1. monolayer WSSe (Se side down) on PdBi2: ML-r2SCAN+rVV10 unrelaxed work of separation 0.3 J/m²
2. ML MoSi2N4/TaC(100) interface: ML-r2SCAN+rVV10 unrelaxed work of separation 0.5 J/m²
3. ML BiOBr/TaC(100) interface: ML-r2SCAN+rVV10 unrelaxed work of separation 0.5 J/m²
4. monolayer WSi2N4 on Pb(111): ML-r2SCAN+rVV10 unrelaxed work of separation 0.3 J/m²